According to ML-r2SCAN meta-GGA, intermetallic ScMnAl (Amm2, orthorhombic) has a best-axis ρλ of 24.0 ×10⁻¹⁶ Ω m².
At the ML-r2SCAN meta-GGA level, Ta8V7ZnTeMo7Ru8 (P4mm) shows a best-axis ρλ of 15.6 ×10⁻¹⁶ Ω m².
At the ML-r2SCAN meta-GGA level, strontium palladium tin phosphide (Sr2Pd4SnP3) (P-4m2, tetragonal) shows a best-axis ρλ of 12.5 ×10⁻¹⁶ Ω m².
According to ML-r2SCAN meta-GGA, HfZn2Al3 (P-4m2) has a best-axis ρλ of 15.0 ×10⁻¹⁶ Ω m².
At the ML-r2SCAN meta-GGA level, intermetallic HfFePt2 (I4/mmm, tetragonal) shows a best-axis ρλ of 10.9 ×10⁻¹⁶ Ω m².
At the ML-r2SCAN meta-GGA level, YGa4PtRh (I4/mmm) shows a best-axis ρλ of 12.3 ×10⁻¹⁶ Ω m².
At the ML-r2SCAN+rVV10 level, Bi2SbSe (R-3m, rhombohedral) shows a best-axis ρλ of 8.6 ×10⁻¹⁶ Ω m².
According to ML-r2SCAN meta-GGA, Ta9Nb13SiB3Mo12 (Pm, monoclinic) has a best-axis ρλ of 9.6 ×10⁻¹⁶ Ω m².
According to ML-r2SCAN meta-GGA, Ba12Sr20Ca16Hf3Zr9 (C2/c, monoclinic) has a best-axis ρλ of 53.4 ×10⁻¹⁶ Ω m².
At the ML-r2SCAN meta-GGA level, ordered Ba0.6Sr0.4 (R3c, rhombohedral) shows a best-axis ρλ of 99 ×10⁻¹⁶ Ω m².
At the ML-r2SCAN meta-GGA level, intermetallic Ca5Zn2Ga (I4/mcm, tetragonal) shows a best-axis ρλ of 23.5 ×10⁻¹⁶ Ω m².
According to ML-r2SCAN meta-GGA, intermetallic Y2AuIn6 (P-3m1, trigonal) has a best-axis ρλ of 17.5 ×10⁻¹⁶ Ω m².
According to ML-r2SCAN meta-GGA, intermetallic Zr4Pd3 (R-3m, rhombohedral) has a best-axis ρλ of 12.1 ×10⁻¹⁶ Ω m².
According to ML-r2SCAN meta-GGA, ordered Mn2FeSn0.5Si0.5 (P-4m2, tetragonal) has a best-axis ρλ of 19.1 ×10⁻¹⁶ Ω m².
According to ML-r2SCAN meta-GGA, Ta10MnV5Ge2Sb9 (Cm, monoclinic) has a best-axis ρλ of 29.3 ×10⁻¹⁶ Ω m².
According to ML-r2SCAN meta-GGA, Y2Si3Al6 (P-62m, hexagonal) has a best-axis ρλ of 16.6 ×10⁻¹⁶ Ω m².